# Properties predicted by machine learning for known or invented materials

With ML-HSE06, we obtain for Ba₃SnO₅ (space group Pnnm) an estimated energy gap of 3.96 eV. Calculations on the Ba₂Mg₂U₂O₉ (111) surface (space group Fmmm) (from the bulk band edges) with ML-HSE06 yield a VBM depth below vacuum of 4.71 eV.